Predictions of a model fitted to DFT (not calculations).

With ML-r2SCAN+rVV10, we obtain for a-La$_{0.37}$Zr$_{0.35}$Y$_{0.22}$Ti$_{0.06}$O$_{1.7}$ (remark: a learned potential made the glass) a formation energy E$_{f}$ of -3.74 eV per atom.

With ML-r2SCAN, we obtain for Ca2Mn5Sn2SbRh6 (Cmcm) an elastic shear modulus of 49 GPa.

Calculations on the NbSe$_{2}$–MoSSe monolayer (S side down) interface with ML-r2SCAN+rVV10 with HSE06 band edges (remark: this method failed a lab check) yield an n-type Schottky barrier of 1.18 eV.

Calculations on Co$_{2}$NiGe$_{3}$ (100) (No. 12) with ML-RPBE yield a RPBE-calculated hydrogen adsorption energy ΔE_H* of -0.42 eV.

Calculations on Ba$_{5}$MnO$_{6}$ (No. 12) (at 300 K) with ML-r2SCAN+rVV10 yield a lattice thermal conductivity without isotope scattering of 1.35 W m⁻¹ K⁻¹.

Calculations on Ag$_{13}$Sn$_{4}$Pd$_{3}$Pt$_{2}$ (101) (No. 6) with ML-r2SCAN yield a γ$_{surf}$ of 0.95 J/m².

Calculations on Sc$_{6}$Ir$_{2}$Ga (No. 71) with ML-r2SCAN yield an unscreened plasma frequency of 1.55 eV.

With ML-r2SCAN, we obtain for HoSI (P4/nmm) a static dielectric constant of 11.0.

Calculations on amorphous silicon aluminum lanthanum oxynitride (Al/(Si+Al+La) = 0.35, La/(Si+Al+La) = 0.08, N/(N+O) = 0.32) with an ML model of a learned potential yield a density of 3.13 g/cc.

With ML-r2SCAN, we obtain for Ag$_{2}$IrGa (No. 11) an unscreened plasma frequency of 5.38 eV.

With ML-r2SCAN, we obtain for Na$_{2}$InAlTe$_{4}$ (100) (No. 82) a γ$_{surf}$ of 0.32 J/m².

Calculations on As$_{2}$S$_{3}$ (No. 14) with ML-r2SCAN+rVV10 yield an isotope-pure κ$_{ph}$ at room temperature, averaged over directions (BTE, r2SCAN) of 3.2 W m⁻¹ K⁻¹.